Estimates for ideal, clean interfaces

Formula & Functional & Remark & Result \\
\hline
Nb(100) [Im3̄m]/YPtSb(100) [F4̄3m] junction & estimated r2SCAN+rVV10 & this method failed a lab check: work of separation & work of separation (WoS) 2.71 J/m2 \\
TaIr₃(110) [Pm3̄m]/ScRh₃(111) [Pm3̄m] junction & estimated r2SCAN+rVV10 & - & work of separation (WoS) 4.62 J/m2 \\
B₂O₃(011̄1)–Y(0001) interface & estimated r2SCAN+rVV10 & this method failed a lab check: a work of adhesion's change between two substrates & interfacial cleavage energy 1.12 J/m2 \\
Co(110) [Fm3̄m]/LaAlO₃(112̄0) [R3̄c] junction & estimated r2SCAN+rVV10 & this method failed a lab check: work of separation & work of separation (WoS) 1.34 J/m2 \\
NbO(100) [Pm3̄m]/NiAs(101̄1) [P6₃/mmc] junction & estimated r2SCAN+rVV10 & - & work of separation (WoS) 3.26 J/m2 \\
TiAlN₂(110) [P4/mmm] [rock salt (100)]/ThP(100) [Fm3̄m] junction & estimated r2SCAN+rVV10 & - & work of separation (WoS) 1.18 J/m2 \\
Fd-3m Mg2GeO4(111) on Fddd Ag2SeO4(001) & estimated r2SCAN+rVV10 & - & work of separation (WoS) 1.92 J/m2 \\
WSi₂(001) [I4/mmm]/Cu₃Au(100) [Pm3̄m] junction & estimated r2SCAN+rVV10 & - & work of separation (WoS) 3.83 J/m2 \\
HfSi₂(001) [Cmcm]/Ni₂Ge(100) [Pnma] junction & estimated r2SCAN+rVV10 & - & work of separation (WoS) 3.23 J/m2 \\
LaPt₂(111) [Fd3̄m]/Pd(100) [Fm3̄m] junction & estimated r2SCAN+rVV10 & - & work of separation (WoS) 3.95 J/m2 \\
LaAlO₃(101̄0)–Ni(001) interface & estimated r2SCAN+rVV10 & this method failed a lab check: a work of adhesion's change between two substrates & interfacial cleavage energy 1.54 J/m2 \\
Ag(001) on B-ended ScB2(0001) (aluminium diboride structure) & estimated r2SCAN+rVV10 & this method has passed no lab check, and failed one on pairs that react & interfacial cleavage energy 2.89 J/m2 \\
NbRu(111) [P4/mmm]/ZrMo₂O₈(201̄) [C2/c] junction & estimated r2SCAN+rVV10 & this method failed a lab check: work of separation & work of separation (WoS) 2.77 J/m2 \\
P63/mmc Hf2S(0001) on Pa-3 RuS2(100) & estimated r2SCAN+rVV10 & this method failed a lab check: work of separation & work of separation (WoS) 3.62 J/m2 \\
WSi₂(101)–Rh(001) interface & estimated r2SCAN+rVV10 & this method has passed no lab check, and failed one on pairs that react & interfacial cleavage energy 5.03 J/m2 \\
Ta₂O₅(111)–Pb(001) interface & estimated r2SCAN+rVV10 & this method failed a lab check: a work of adhesion's change between two substrates & interfacial cleavage energy 0.4 J/m2 \\
ZnF₂(110)–Ni(001) interface & estimated r2SCAN+rVV10 & this method failed a lab check: a work of adhesion's change between two substrates & interfacial cleavage energy 0.96 J/m2 \\
YB₂(101̄1) [P6/mmm]/InGaO₃(0001) [P6₃/mmc] junction & estimated r2SCAN+rVV10 & this method failed a lab check: work of separation & work of separation (WoS) 2.55 J/m2 \\
MoSi₂(001) [I4/mmm]/Mo(110) [Im3̄m] junction & estimated r2SCAN+rVV10 & - & work of separation (WoS) 4.63 J/m2 \\
Fd-3m YRh2(100) on Fm-3m TbAs(100) & estimated r2SCAN+rVV10 & - & work of separation (WoS) 2.32 J/m2 \\
BaPd(010) [Cmcm]/LuPd(110) [Pm3̄m] junction & estimated r2SCAN+rVV10 & - & work of separation (WoS) 1.48 J/m2 \\
I4/mcm Mo5Si3(101) on P63/mmc Er(0001) & estimated r2SCAN+rVV10 & - & work of separation (WoS) 3.53 J/m2 \\
ZrGe₂(021) [Cmcm]/ZrRu(100) [Pm3̄m] junction & estimated r2SCAN+rVV10 & - & work of separation (WoS) 3.92 J/m2 \\
W(110) [Im3̄m]/NdSb(100) [Fm3̄m] junction & estimated r2SCAN+rVV10 & - & work of separation (WoS) 2.44 J/m2 \\
Fm-3m TbAs(100) on Pm-3n V3Sb(110) & estimated r2SCAN+rVV10 & - & work of separation (WoS) 3.03 J/m2 \\
Fm-3m Au(100) on P2/c ZnWO4(110) & estimated r2SCAN+rVV10 & this method failed a lab check: work of separation & work of separation (WoS) 0.74 J/m2 \\
Sm₂O₂S(0001) [P3̄m1]/Te₂O₅(001) [P2₁] junction & estimated r2SCAN+rVV10 & - & work of separation (WoS) 1 J/m2 \\
Bi₂Ru₂O₇(110) [Fd3̄m]/TaN(100) [Fm3̄m] junction & estimated r2SCAN+rVV10 & - & work of separation (WoS) 3.42 J/m2 \\
LaGa₂(0001) [P6/mmm]/Zr(0001) [P6₃/mmc] junction & estimated r2SCAN+rVV10 & - & work of separation (WoS) 3.34 J/m2 \\
InSb(110) [F4̄3m]/NaTmS₂(101̄4) [R3̄m] junction & estimated r2SCAN+rVV10 & - & work of separation (WoS) 0.47 J/m2 \\
PbBr₂(100) [Pnma]/AlN(101̄0) [P6₃mc] junction & estimated r2SCAN+rVV10 & - & work of separation (WoS) 0.71 J/m2 \\
SrGa₂Te₄(010) [Cccm]/OsSb₂(010) [Pnnm] junction & estimated r2SCAN+rVV10 & - & work of separation (WoS) 0.44 J/m2 \\